Estimates, from a fitted model

# ML-estimated thermal conductivity [W/(m K)]
GdAgTe2: 0.9
RbLuW2S8: 1.6
CrLaSO: 3.4
Ge2CaSm2: 6.6
K2TlBr3: 0.70
Zr0.98Cu0.02S2: 7.3
Gd3CoGe6Fe2Pd6: 8
hexagonal Cl3Mg (P6322): 2.3
In0.7Ga0.2As0.3P0.8: 5.0
In3CdRbO6: 3.4
Ga0.08In0.92Sb: 6.2
Al5AgS8: 2.3
Na2RbCl3O9: 1.3
SnP7Au3: 3.1
GdNb6Cu: 17
Be2Pr2SiO7: 3.1
cubic ordered Ca2Sn0.75Ge0.25 (Fm-3m): 1.0
Cu3NbS3.93Se0.07: 3.8
MnRuSb: 12
Cd0.76Mn0.24O: 4.9
Al4Se3: 2.0
Sn2Na2S5: 1.2
EuS3: 2.5
Fe2MnSn0.73Sb0.27: 5.7
Bi0.8Fe1.2Te3: 1.2
Ho2Co2Lu2Si6O21: 3.9
SrCS3: 1.0
CuCo0.82Sn1.18S4: 1.7
Sm2Ru2Se7 (Fd-3m): 1.5
Y2O2(CN2): 6.8
cubic ZnCl (F-43m): 2.4
Li0.98H0.02MgN: 7.7